Estimates from a network trained on simulations for materials that may not exist (not calculations)

Task: estimate the ML-DFT (r2SCAN) result for HfRh on InAlAs2(001).
Answer: interfacial energy γ 0.45 J/m²

Task: estimate the ML-DFT (r2SCAN) result for Ti2Pd on GaP(110).
Answer: interfacial energy γ -0.06 J/m²

Q: What does ML-DFT (r2SCAN) give for a LaCu2/CdZnTe2(110) stack?
A: The interfacial energy γ is -1.06 J/m².

Q: What does ML-DFT (r2SCAN) give for a NbB2/GaAs(100) stack?
A: The interfacial energy γ is 1.38 J/m².

Task: estimate the ML-DFT (r2SCAN) result for a Ru2B3/InP(100) stack.
Answer: interfacial energy γ 1.13 J/m²

Task: estimate the ML-DFT (r2SCAN) result for a CaAg/InAlP2(001) stack.
Answer: interfacial energy γ -1.06 J/m²

Q: What does ML-DFT (r2SCAN) give for Pt3In on Si(001), with segregated W?
A: The interfacial energy γ is -0.59 J/m².

Task: estimate the ML-DFT (r2SCAN) result for HfNi2Si2 on ZnSe(001).
Answer: interfacial energy γ 0.90 J/m²